Source of all values: a machine-learned model estimating the named method's output, not calculations or measurements. Some random noise has been added.

The separation energy per unit area (after relaxation, impurity kept on the side that minimizes the energy) obtained with ML-r2SCAN meta-GGA for an interface holding 11.5 atoms of O per square nanometre between Au(111) and baddeleyite-type HfO2(-111) (remark: not checked against measurements) is 0.7 J m⁻².
Result for CuAu(101) bonded to WO2(100) with an amount of Si equivalent to 0.65 ML in between (remark: this method has passed no lab check, and failed one on pairs that react), ML-r²SCAN+rVV10 level, film-substrate work of separation (including relaxation, with the impurity remaining on the surface where it is more stable): 1.8 J m⁻².
Method: ML-r2SCAN meta-GGA; property: work of adhesion (energy per area to part the interface into relaxed surfaces, leaving the impurity where the energy is lower); structure: Co(0001) deposited over C at 0.67 monolayer coverage on BaO(001) (remark: not checked against measurements); value: 1.17 J m⁻².
Within the ML-r2SCAN meta-GGA approximation, the relaxed film-substrate work of separation for the CuPd(110)/Sr-terminated SrVO3(001) interface with 11.0 atoms of C per square nanometre (remark: not checked against measurements) takes the value 1.0 J m⁻².
ML-r2SCAN meta-GGA puts the relaxed work of adhesion for an overlayer of Sn(100) on V-terminated V2AlC(0001) with S at a dose of 1.1e15 cm^-2 at the buried interface (remark: not checked against measurements) at about 0.3 J m⁻².
For an overlayer of CuZn(110) on Mo2C(111) with F impurities at 9.5e14 cm⁻² at the buried interface (remark: not checked against measurements), the work of adhesion (energy per area to part the interface into relaxed surfaces, leaving the impurity where the energy is lower) expected from ML-r2SCAN meta-GGA is 0.5 J m⁻².
Entry for the Re(0001)/Hf-terminated SrHfO3(010) stack with 12.0 atoms/nm² of Mn between the layers (remark: not checked against measurements): ML-r2SCAN meta-GGA relaxed work of separation (cost per unit area of detaching the film, with the impurity on the more favourable face) = 2.33 J m⁻².
Applied to a layer of Cu(111) on a substrate of Ti-terminated Ti2SC(0001) with S at 0.58 monolayer coverage sandwiched between them (remark: this method has passed no lab check, and failed one on pairs that react), ML-r²SCAN+rVV10 gives the relaxed adhesion energy (work per area to split the interface, minimized over which surface keeps the impurity) as 1.53 J m⁻².
